Neural-network predictions (not simulated directly).

[ML-r2SCAN meta-GGA] hexagonal HfZrScBi₃B₃ (space group No. 191): plasma energy ħω_p = 4.50 eV